Machine-learning estimates, not calculations

Calculations on nickel monosilicide (011) [Pnma] with a hafnium dihydride (112) [I4/mmm] overlayer with surrogate r2SCAN+rVV10 yield a W_sep of 3.21 J/m2.
Calculations on yttrium orthosilicate (11-1) [C2/c] with a rhodium(111) [Fm-3m] overlayer with surrogate r2SCAN+rVV10 (remark: this method failed a lab check: work of separation) yield a W_sep of 1.29 J/m2.
Calculations on the interface between lanthanum(001) and rock salt-structured lithium chloride (001) with surrogate r2SCAN+rVV10 (remark: this method failed a lab check: a work of adhesion's change between two substrates) yield a W_sep of 0.34 J/m2.
With surrogate r2SCAN+rVV10, we obtain for I4/mcm Mo2B(101) on Fd-3m HfMo2(110) a W_sep of 6.05 J/m2.
Calculations on strontium carbonate (001) [Pnma] with a TaMoN(001) [P4/nmm] overlayer with surrogate r2SCAN+rVV10 (remark: this method failed a lab check: work of separation) yield a W_sep of 0.97 J/m2.
Calculations on actinium(110) [Fm-3m] with a trivanadium silicide (110) [Pm-3n] overlayer with surrogate r2SCAN+rVV10 yield a W_sep of 2.7 J/m2.
Calculations on ScPtSb(110) [F-43m] with a calcium titanate (100) [Pnma] overlayer with surrogate r2SCAN+rVV10 yield a W_sep of 1.2 J/m2.
Calculations on Immm V3B4(112) on I4/mmm Mn2Au(110) with surrogate r2SCAN+rVV10 yield a W_sep of 3.38 J/m2.
With surrogate r2SCAN+rVV10, we obtain for the interface between lithium(110) and Ta-ended tantalum nitride (0001) (tungsten carbide type) (remark: this method has passed no lab check, and failed one on pairs that react) a W_sep of 2.66 J/m2.
Calculations on Fm-3m Al(111) on P63mc CdSe(0001)A with surrogate r2SCAN+rVV10 (remark: this method failed a lab check: work of separation) yield a W_sep of 0.78 J/m2.
Calculations on cobalt(110) [Fm-3m] with a NbIr(110) [P4/mmm] overlayer with surrogate r2SCAN+rVV10 yield a W_sep of 4.6 J/m2.
With surrogate r2SCAN+rVV10, we obtain for lanthanum oxyfluoride (101) [P4/nmm] with a lanthanum oxyselenide (0001) [P-3m1] overlayer a W_sep of 1.75 J/m2.
Calculations on P63/mmc Cr2AlC(10-10) on Fm-3m Fe3Al(110) with surrogate r2SCAN+rVV10 yield a W_sep of 3.6 J/m2.
With surrogate r2SCAN+rVV10, we obtain for iron platinum (001) [P4/mmm] with a rhodium(100) [Fm-3m] overlayer a W_sep of 6.43 J/m2.
Calculations on tantalum diantimonide (20-1) [C2/m] with a titanium disilicide (010) [Cmcm] overlayer with surrogate r2SCAN+rVV10 yield a W_sep of 2.05 J/m2.
Calculations on calcium iodide (0001) [P-3m1] with a beryllium oxide (10-10) [P63mc] overlayer with surrogate r2SCAN+rVV10 yield a W_sep of 0.26 J/m2.